# Estimates from a network trained on simulations for possibly hypothetical materials

We ran ML-r2SCAN+rVV10 with HSE06 band edges on hexagonal CuI(10-10) with a cubic KBr(100) overlayer and found that its ΔEv (KBr relative to CuI) is -2.12 eV.

When orthorhombic ZnAs(100) with a hexagonal AlN(11-20) overlayer is calculated with ML-r2SCAN+rVV10 with HSE06 band edges, the ΔEv (AlN relative to ZnAs) is -2.40 eV.

We ran ML-r2SCAN+rVV10 with HSE06 band edges on tetragonal AlInP2(112) [zincblende (110)] with a cubic LiBr(100) overlayer, fit 4 and found that its ΔEv (LiBr relative to AlInP2) is -2.16 eV.

When rhombohedral BiI3(01-12) with a rhombohedral AlF3(11-20) overlayer is calculated with ML-r2SCAN+rVV10 with HSE06 band edges, the ΔEv (AlF3 relative to BiI3) is -5.86 eV.

We ran ML-r2SCAN+rVV10 with HSE06 band edges on rhombohedral Al2O3(0001) with a cubic Si(110) overlayer and found that its ΔEv (Si relative to Al2O3) is 3.60 eV.

We ran ML-r2SCAN+rVV10 with HSE06 band edges on orthorhombic Sr3Sn2O7(100) with a chalcopyrite CuAlTe2(110) overlayer and found that its ΔEv (CuAlTe2 relative to Sr3Sn2O7) is 2.69 eV.

When orthorhombic GeS(001) with a trigonal ZrS2(0001) overlayer is calculated with ML-r2SCAN+rVV10 with HSE06 band edges, the ΔEv (ZrS2 relative to GeS) is -1.19 eV.

We ran ML-r2SCAN+rVV10 with HSE06 band edges on cubic InP(100) with an orthorhombic BaCu2S2(100) overlayer, fit 2 and found that its ΔEv (BaCu2S2 relative to InP) is 0.23 eV.

When cotunnite-type BaH2(001) with a half-Heusler ThNiSn(110) overlayer is calculated with ML-r2SCAN+rVV10 with HSE06 band edges, the ΔEv (ThNiSn relative to BaH2) is 2.61 eV.

When cubic perovskite RbCaF3(100) with a monoclinic ZnV2O6(001) overlayer is calculated with ML-r2SCAN+rVV10 with HSE06 band edges, the ΔEv (ZnV2O6 relative to RbCaF3) is 2.17 eV.

When Fm-3m CaSe(100) on F-43m ZrCoY(100) is calculated with ML-r2SCAN+rVV10 with HSE06 band edges, the ΔEv (CaSe relative to ZrCoY) is -1.67 eV.

When orthorhombic V2MoO8(010) with a hexagonal ZnS(10-10) [4H polytype] overlayer is calculated with ML-r2SCAN+rVV10 with HSE06 band edges, the ΔEv (ZnS relative to V2MoO8) is 0.97 eV.

We ran ML-r2SCAN+rVV10 with HSE06 band edges on P63mc CdSe(10-10) on P2/c LuTaO4(010) and found that its ΔEv (CdSe relative to LuTaO4) is 2.88 eV.

We ran ML-r2SCAN+rVV10 with HSE06 band edges on wurtzite-stannite Cu2ZnSiS4(010) with a cubic Mg2Sn(111) overlayer and found that its ΔEv (Mg2Sn relative to Cu2ZnSiS4) is 2.21 eV.

When cubic C(110) with a cubic KMgF3(100) overlayer, fit 2 is calculated with ML-r2SCAN+rVV10 with HSE06 band edges, the ΔEv (KMgF3 relative to C) is -2.18 eV.

When rhombohedral NaTlO2(10-14) with a cubic MgTe2(110) overlayer is calculated with ML-r2SCAN+rVV10 with HSE06 band edges, the ΔEv (MgTe2 relative to NaTlO2) is 1.75 eV.